1. AlPO4 (10−12)/Os (0001) interface: ML-r2SCAN+rVV10 with HSE06 band edges n-SBH 3.07 eV
2. Pd6Au5Ga (space group Immm, #71): ML-r2SCAN free-carrier plasma frequency 5.43 eV
3. ScNiGa2 deposited on InAlP2 (001): ML-r2SCAN with HSE06 band edges (remark: this method failed a lab check) n-SBH 0.90 eV
4. Tb2ScAlO6 (space group P21/c, #14), neutral vacant O site (Va_O), O-rich: ML-r2SCAN E_form 7.10 eV
5. CuVO3 (space group R-3, #148), migration of the Cu vacancy, ion charge: 1, path: the easiest: ML-HSE06 on a learned potential's paths diffusion barrier 0.32 eV
6. Fe16Zn6Au7 (space group Fm-3m): ML-r2SCAN estimated bandgap 0.00 eV
7. TlF3·H2O (space group C2/m, #12): ML-r2SCAN+rVV10 effective mass of electrons 0.51 m_e
8. P-3m1 PtSe2 (0001)/I-42m Cu2ZnGeSe4 (103) Schottky contact: ML-r2SCAN+rVV10 with HSE06 band edges (remark: this method failed a lab check) n-SBH 0.25 eV
9. amorphous germanium-silicon-sulfur (24 at.% Ge, 18 at.% Si and 58 at.% S): ML-r2SCAN with HSE06's shift (remark: a learned potential made the glass; this method failed a lab check) estimated Tauc bandgap E_g 2.11 eV
10. ScUMnPO9 (space group P-1): ML-r2SCAN, quasi-harmonic to first order r2SCAN-calculated average linear thermal expansivity at T = 300 K 4.7 ppm/K
11. (10-13) Ti4Al2ON surface (space group P-3m1, #164): ML-RPBE ΔE_C (RPBE) 1.14 eV
12. BAlP2 (space group I-42d, #122), interstitial P (P_i): ML-r2SCAN with HSE06 band edges (remark: further charges may be stable) trap level E_t − E_v (-1/0) 1.21 eV